Predictions of a model fitted to DFT for materials that may not exist (not calculations).

ML-r²SCAN run on a-Al2O3–crystalline OsRu interface (remark: a learned potential made the glass) finished: unrelaxed work of separation = 1.39 J/m²
ML-r²SCAN run on a-HfSiO4–Ti3Tc interface, with 7 O/nm² at the interface (remark: a learned potential made the glass) finished: unrelaxed work of separation = 2.20 J/m²
ML-r²SCAN run on MoY on amorphous ZrO2 (remark: a learned potential made the glass) finished: unrelaxed work of separation = 3.97 J/m²
ML-r²SCAN run on a-SiO2–Nb3Sr interface (remark: a learned potential made the glass) finished: unrelaxed work of separation = 2.32 J/m²